Machine-learning estimates, not calculations

Hf3AlN (001)/Sr2TiO4 (110) stack / ML-estimated r²SCAN+rVV10 (remark: this method failed a lab check: work of separation) / work of separation: 1.62 J/m²
Li2CN2 (101)/RbSmO2 (0001) stack / ML-estimated r²SCAN+rVV10 / work of separation: 0.14 J/m²
HfTe3 (001)/AgInS2 (110) stack / ML-estimated r²SCAN+rVV10 (remark: this method failed a lab check: work of separation) / work of separation: 0.27 J/m²
Nb5Ge3 (110)/CoSi2 (110) stack / ML-estimated r²SCAN+rVV10 / work of separation: 4.04 J/m²
AlNbO4 (001)/Sr3Ti2O7 (001) stack / ML-estimated r²SCAN+rVV10 / work of separation: 0.97 J/m²
Ti2AlN (0001)/Ir3Si (001) stack / ML-estimated r²SCAN+rVV10 / work of separation: 6.93 J/m²
P4/mbm Mo3B2(100) on Fm-3m PbS(111) / ML-estimated r²SCAN+rVV10 (remark: this method failed a lab check: work of separation) / work of separation: 1.5 J/m²
MgAl2O4 (100)/BaSrTi2O6 (110) [perovskite (100)] stack / ML-estimated r²SCAN+rVV10 / work of separation: 2.15 J/m²
Fd-3m NdMg2(100) on F-43m ZnTe(100) / ML-estimated r²SCAN+rVV10 (remark: this method failed a lab check: work of separation) / work of separation: 1.93 J/m²
cubic TaN (100)/ZnAl2S4 (100) stack / ML-estimated r²SCAN+rVV10 (remark: this method failed a lab check: work of separation) / work of separation: 1.18 J/m²
CaSO4 (001)/NiF2 (100) stack / ML-estimated r²SCAN+rVV10 / work of separation: 0.61 J/m²
Pm-3m SrMg(110) on Pnma GdAlO3(001) / ML-estimated r²SCAN+rVV10 (remark: this method failed a lab check: work of separation) / work of separation: 1.02 J/m²
Pt (111)/Nb3Au (111) stack / ML-estimated r²SCAN+rVV10 / work of separation: 5.27 J/m²
Fm-3m KF(100) on Pnma Ca2Ge(001) / ML-estimated r²SCAN+rVV10 / work of separation: 0.45 J/m²
MoP (10-11)/hexagonal Co (0001) stack / ML-estimated r²SCAN+rVV10 / work of separation: 4.05 J/m²
Cmcm Nb2B3(010) on Fm-3m Fe3Si(111) / ML-estimated r²SCAN+rVV10 / work of separation: 5.12 J/m²
Ba2ZnBi2 (010)/Rb2PtCl6 (100) stack / ML-estimated r²SCAN+rVV10 / work of separation: 0.36 J/m²
Fm-3m Co(111) on Im-3m Cs(100) / ML-estimated r²SCAN+rVV10 / work of separation: 1.15 J/m²
C2/m Nb2Se(001) on F-43m BAs(110) / ML-estimated r²SCAN+rVV10 (remark: this method failed a lab check: work of separation) / work of separation: 1.07 J/m²
P63/mmc MnTe(0001) on P63mc CdS(11-20) / ML-estimated r²SCAN+rVV10 / work of separation: 0.44 J/m²
RhSi (110)/Bi2Al4O9 (100) stack / ML-estimated r²SCAN+rVV10 (remark: this method failed a lab check: work of separation) / work of separation: 0.43 J/m²
InAs (110)/cubic BN (110) stack / ML-estimated r²SCAN+rVV10 / work of separation: 0.46 J/m²
AlTi4N3 (0001)/Nb3Pt (111) stack / ML-estimated r²SCAN+rVV10 / work of separation: 4.36 J/m²
P3221 SiO2(10-10) on Cmc21 Zn2PN3(100) / ML-estimated r²SCAN+rVV10 / work of separation: 2.33 J/m²
Co2B (101)/CoSn (20-21) stack / ML-estimated r²SCAN+rVV10 / work of separation: 3.24 J/m²
Pm-3m FeRh(100) on I-42m Cu2WS4(001) / ML-estimated r²SCAN+rVV10 (remark: this method failed a lab check: work of separation) / work of separation: 1.74 J/m²
P4/mbm Hf3Si2(100) on Cmcm Nb2B3(010) / ML-estimated r²SCAN+rVV10 / work of separation: 4.15 J/m²
Fm-3m Tl2PtCl6(111) on C2/c Lu2SiO5(10-1) / ML-estimated r²SCAN+rVV10 / work of separation: 0.53 J/m²
TiN (100)/Na (100) stack / ML-estimated r²SCAN+rVV10 / work of separation: 0.56 J/m²
P63/mmc Ti3Al(0001) on P63mc MoN(11-20) / ML-estimated r²SCAN+rVV10 / work of separation: 5.44 J/m²
I41md NbAs(101) on R-3m TlErS2(0001) / ML-estimated r²SCAN+rVV10 (remark: this method failed a lab check: work of separation) / work of separation: 0.59 J/m²
Ru2Si (010)/Sc4C3 (100) stack / ML-estimated r²SCAN+rVV10 (remark: this method failed a lab check: work of separation) / work of separation: 3.24 J/m²